Estimated by a model fitted to DFT

crystal  system  method  migration barrier [eV]
4H-SiC  Ti_int(+4)  estimated HSE06  2.38